Surrogate-model predictions

With ML-predicted HSE06, we obtain for substitutional As on the C site complexed with substitutional O on the C site in 4H-silicon carbide [P63mc, no. 186] a binding energy Eb (positive = bound) for (As_{C}-O_{C})^{3+} formed from As_{C}^{+} + O_{C}^{2+} of -0.77 eV.
With ML-estimated HSE06, we obtain for substitutional C on the O site complexed with substitutional Li on the Hf site in monoclinic hafnium dioxide a binding energy Eb (positive = bound) for (C_{O}-Li_{Hf})^{3+} formed from C_{O}^{6+} + Li_{Hf}^{3-} of 5.28 eV.
Calculations on a vacancy of O next to interstitial Ni in theta-Al2O3 [C2/m] with ML-estimated HSE06 yield a binding energy Eb (positive = bound) for (v_{O}-Ni_{i})^{3+} formed from v_{O}^{2+} + Ni_{i}^{+} of -0.82 eV.